According to ML-r²SCAN+U, barium cobalt orthosilicate [P63] has a heat of formation of -2.75 eV per atom.

According to ML-DFT-r2SCAN, a neutral scandium monovacancy in Al2ScN3 [Cmc21] (in the scandium-rich limit) has a formation energy of 10.05 eV.

According to ML-DFT-r2SCAN, Si0.76Al0.24O1.511N0.246 glass (remark: a learned potential made the glass) has a formation energy of -2.63 eV per atom.

According to ML-r²SCAN0, Gd2Lu4O9 [P21/c] has an electronic contribution to the dielectric constant of 3.61.